WTeO6 (Pnnm, orthorhombic), single Te ↔ W site swap, charge: 0 by ML-r2SCAN meta-GGA → energy to exchange two nearby atoms 0.2 eV
CaWO4 (Cmcm), (101) surface by ML-RPBE → adsorption energy of CO by RPBE -0.2 eV
In0.875Al0.125As/Al0.875Ga0.125As0.0625Sb0.9375 interface, strained to InAs (110) by ML-HSE06 + spin-orbit coupling (remark: this method failed a lab check) → electron barrier from the first layer into the second 1.2 eV
MoAlGe (Cmmm, orthorhombic) by ML-r2SCAN meta-GGA → shear modulus 108 GPa
CdInGaSe4(100) slab (I-4, tetragonal) by ML-r2SCAN meta-GGA → ionization potential 6.1 eV
BiMgF5 (P-1) by ML-r2SCAN meta-GGA → hole mass 4 m_e
amorphous Sb–Te (39 at.% Sb and 61 at.% Te) by ML-r²SCAN+D3 (remark: a learned potential made the glass) → estimated gap without tail states 0.9 eV
crystalline AgW in contact with a-HfO2 by ML-r2SCAN meta-GGA (remark: a learned potential made the glass; this method failed a lab check) → effective work function 3.9 eV
MgO(100) (Fm-3m)/SrNb2O6(010) (P2_1/c) by ML-r²SCAN+rVV10 with HSE06 band edges → valence offset (film less substrate) 0.9 eV
BaZn2(PO4)2 (P-3, trigonal) by ML-r2SCAN meta-GGA → estimated band gap 4.8 eV
Na2SrYScNi (Cm, monoclinic) by ML-r²SCAN, quasi-harmonic to first order → mean linear thermal expansion at 300 K by r2SCAN 22 10⁻⁶/K
NaAcOSe (P4/nmm), P on O's site by ML-DD-RSH-CAM (remark: further charges may be stable) → transition level above valence band (0/-1) 2.4 eV
Sb on AlN(000-1) by ML-r2SCAN meta-GGA → interface energy 1.9 J/m²
Cs3Rb7In11Au3 (P4_2/m, tetragonal), T = 300 K by ML-r2SCAN meta-GGA → isotopically pure lattice thermal conductivity 0.25 W/(m K)
amorphous Ge–Te–S (22 at.% Ge, 48 at.% Te and 30 at.% S) by ML-r²SCAN+rVV10 (remark: a learned potential made the glass) → density 4.5 g/cm³
LiC(101) (Immm)/BaTiO3(110) (P4mm) by ML-r²SCAN+rVV10 (remark: this method failed a lab check) → work of separation 0.9 J/m²